- AuTeO4 in P21/c, #14: ML-DFT (r2SCAN) elastic constant (C12) 99 GPa
- Sc4NiPd3 in P4/mmm, #123: ML-DFT (r2SCAN) elastic constant (C12) 92 GPa
- Re3Ga in P6322, #182: ML-DFT (r2SCAN) elastic constant (C12) 235 GPa
- Ba3CuSn2Mo6O24 in P-1: ML-DFT (r2SCAN) elastic constant (C12) 35 GPa
- Sc6RhSn in C2/m, #12: ML-r2SCAN+rVV10 elastic constant (C12) 54 GPa
- KInS2 in I-42d, #122: ML-r2SCAN+U elastic constant (C12) 20 GPa
- La4C2Pd in R-3m: ML-DFT (r2SCAN) elastic constant (C12) 39 GPa
- Mg2ScAsO6 in C2/c, #15: ML-DFT (r2SCAN) elastic constant (C12) 94 GPa
- SrMgGe2O4 in I-42m, #121: ML-DFT (r2SCAN) elastic constant (C12) 59 GPa
- ZrSrAs2 in R-3m, #166: ML-DFT (r2SCAN) elastic constant (C12) 33 GPa
- Mg4Ga3AgSn6 in C2/m: ML-DFT (r2SCAN) elastic constant (C12) 43 GPa
- Zr2AuGa3 in R-3m, #166: ML-DFT (r2SCAN) elastic constant (C12) 87 GPa
- BaCa2Mg2Sn2 in R-3m, #166: ML-DFT (r2SCAN) elastic constant (C12) 17 GPa
- La9In4 in I4/m, #87: ML-DFT (r2SCAN) elastic constant (C12) 30 GPa
- Nd2Ti3IBrO8 in I4/mmm, #139: ML-DFT (r2SCAN) elastic constant (C12) 72 GPa
- Ta4Rh3Al in R-3m, #166: ML-DFT (r2SCAN) elastic constant (C12) 188 GPa